Machine-learning estimates, not calculations

compound	theory	separation work [J m-2]
TlBr (110) (Pm-3m)/CuScO₂ (11-22) (P6₃/mmc)	ML-r2SCAN+rVV10	1.1
ScPt (110) (Pm-3m)/Co₂AlSi₂ (0001) (P-3m1)	ML-r2SCAN+rVV10	3.2
P-6m2 TaN(10-10) on Imm2 Cu2GeTe3(010)	ML-r2SCAN+rVV10	0.5
Ag₃PS₄ (100) (Pmn2₁)/ZnGeN₂ (100) (Pna2₁)	ML-r2SCAN+rVV10	0.8